Output of a DFT surrogate for materials that may not exist:

compound; space group; theory; hole effective mass m_h* [m_0]
Rb2BaCd2S4; C2/m; ML-r2SCAN+rVV10; 1.49
Ti3MnFe12O24; P63; ML-r2SCAN meta-GGA; 11.3
CdSbP; Pna21; ML-r2SCAN+rVV10; 0.48
Tl3CrBr6; R-3c; ML-r2SCAN+U+rVV10; 1.14
Cs3RbNa2F6; C2/m; ML-r2SCAN meta-GGA; 5.9
MnCr2Ga2NiO8; P2/m; ML-r2SCAN+U; 5.6
Ba3OS2; P-3m1; ML-r2SCAN+rVV10; 1.29
C12H14O4S3; P-1; ML-r2SCAN+rVV10; 6.8
Cs6LiSb7TePd3; Pc; ML-r2SCAN+rVV10; 2.16
Ba2Na3LiO4; I41/amd; ML-r2SCAN meta-GGA; 2.96
Ca3Ga3SbSi2O14; P321; ML-r2SCAN meta-GGA; 7.4
AgInZrTe4; Pnma; ML-r2SCAN+rVV10; 0.50